Estimated by a model fitted to DFT

Within ML-estimated r2SCAN+rVV10, the PbTiO₃(110) [Pm3̄m]/Bi₂GeTe₄(0001) [R3̄m] interface is found to have a work of separation W_sep of 0.2 J m-2. the BaAg₂(121) [Imma]/TaMoN(001) [P4/nmm] interface was studied in ML-estimated r2SCAN+rVV10, where its work of separation W_sep equals 1.16 J m-2. Within ML-estimated r2SCAN+rVV10, I4/mmm Ba2ZrO4(001) on Fm-3m BaO(100) is found to have a work of separation W_sep of 0.52 J m-2. P63/mmc Sr(10-11) on P63/mmc Be(10-11) was studied in ML-estimated r2SCAN+rVV10, where its work of separation W_sep equals 1.8 J m-2. I4/mcm Hf2Si(101) on Pnna GeAsSe(001) was studied in ML-estimated r2SCAN+rVV10 (remark: this method failed a lab check: work of separation), where its work of separation W_sep equals 1.88 J m-2. the DyH₂(111) [Fm3̄m]/NbBO₄(100) [I4₁/amd] interface was studied in ML-estimated r2SCAN+rVV10 (remark: this method failed a lab check: work of separation), where its work of separation W_sep equals 2.42 J m-2. the TaNi₂(001) [I4/mmm]/WSi₂(110) [I4/mmm] interface was studied in ML-estimated r2SCAN+rVV10, where its work of separation W_sep equals 4.65 J m-2. Within ML-estimated r2SCAN+rVV10, the Sb₂S₃(100) [Pnma]/GdTaO₄(001) [P2/c] interface is found to have a work of separation W_sep of 0.37 J m-2. the HgCdO₂(111̄) [C2/m]/CuAlSe₂(110) [I4̄2d] interface was studied in ML-estimated r2SCAN+rVV10, where its work of separation W_sep equals 1.21 J m-2. the Ta₅N₆(0001) [P6₃/mcm]/LaAlO₃(0001) [R3̄c] interface was studied in ML-estimated r2SCAN+rVV10 (remark: this method failed a lab check: work of separation), where its work of separation W_sep equals 2.65 J m-2. the Cu₃Au(110) [Pm3̄m]/Si₂N₂O(100) [Cmc2₁] interface was studied in ML-estimated r2SCAN+rVV10 (remark: this method failed a lab check: work of separation), where its work of separation W_sep equals 2.24 J m-2. a K(110) coating on Ti-terminated Ti₃SiC₂(0001) was studied in ML-estimated r2SCAN+rVV10 (remark: this method has passed no lab check, and failed one on pairs that react), where its work of separation W_sep equals 0.83 J m-2. Within ML-estimated r2SCAN+rVV10, I4/mmm Y2BiO2(001) on P-6m2 WN(0001) is found to have a work of separation W_sep of 4.72 J m-2. Within ML-estimated r2SCAN+rVV10, the Th(110) [Fm3̄m]/Ni₃P(110) [I4̄] interface is found to have a work of separation W_sep of 3.08 J m-2. P-43m Cu3VSe4(110) on I-42d CuInS2(110) was studied in ML-estimated r2SCAN+rVV10, where its work of separation W_sep equals 0.75 J m-2. Within ML-estimated r2SCAN+rVV10, the VIr₃(111) [Pm3̄m]/Pd(111) [Fm3̄m] interface is found to have a work of separation W_sep of 4.94 J m-2. Within ML-estimated r2SCAN+rVV10, the BaAg₂(011) [Imma]/Co(110) [Fm3̄m] interface is found to have a work of separation W_sep of 1.93 J m-2. P-3m1 PdTe2(0001) on F-43m GaAs(111)A was studied in ML-estimated r2SCAN+rVV10 (remark: this method failed a lab check: work of separation), where its work of separation W_sep equals 0.66 J m-2. Within ML-estimated r2SCAN+rVV10, P42/mnm MoO2(001) on Fm-3m GeTe(111) (remark: this method failed a lab check: work of separation) is found to have a work of separation W_sep of 1.03 J m-2. Within ML-estimated r2SCAN+rVV10, P-3m1 Ti2O(10-10) on P-6m2 WC(10-10) is found to have a work of separation W_sep of 5.97 J m-2. Fm-3m YSe(100) on P42/mnm MgSb2O6(100) was studied in ML-estimated r2SCAN+rVV10 (remark: this method failed a lab check: work of separation), where its work of separation W_sep equals 2.93 J m-2. Within ML-estimated r2SCAN+rVV10, the TlF₃(101) [Pnma]/SiO₂(100) [P4₁2₁2] interface is found to have a work of separation W_sep of 2.28 J m-2. the NdMg₂(111) [Fd3̄m]/KCl(100) [Fm3̄m] interface was studied in ML-estimated r2SCAN+rVV10 (remark: this method failed a lab check: work of separation), where its work of separation W_sep equals 0.36 J m-2. the Ir(111) [Fm3̄m]/Ag(110) [Fm3̄m] interface was studied in ML-estimated r2SCAN+rVV10, where its work of separation W_sep equals 2.92 J m-2. Within ML-estimated r2SCAN+rVV10, the Nb₂GaC(0001) [P6₃/mmc]/ScAl₃(111) [Pm3̄m] interface is found to have a work of separation W_sep of 3.71 J m-2. Within ML-estimated r2SCAN+rVV10, the LuS(100) [Fm3̄m]/Co₂B(211) [I4/mcm] interface is found to have a work of separation W_sep of 2.95 J m-2. Within ML-estimated r2SCAN+rVV10, the LaPt₂(100) [Fd3̄m]/LiBr(100) [Fm3̄m] interface (remark: this method failed a lab check: work of separation) is found to have a work of separation W_sep of 0.63 J m-2. Fm-3m Tl2PtCl6(111) on R-3m TlErS2(0001) was studied in ML-estimated r2SCAN+rVV10, where its work of separation W_sep equals 0.24 J m-2. the MgAs₄(100) [P4₁2₁2]/ZnGeN₂(010) [Pna2₁] interface was studied in ML-estimated r2SCAN+rVV10, where its work of separation W_sep equals 0.95 J m-2. the Li₂Te(111) [Fm3̄m]/MgCl₂(0001) [P3̄m1] interface was studied in ML-estimated r2SCAN+rVV10, where its work of separation W_sep equals 0.17 J m-2. Within ML-estimated r2SCAN+rVV10, the Co₂Si(100) [Pnma]/Fe(110) [Im3̄m] interface is found to have a work of separation W_sep of 4.47 J m-2. Im-3m Ta(110) on I4/mmm SrGa4(101) was studied in ML-estimated r2SCAN+rVV10, where its work of separation W_sep equals 3.21 J m-2.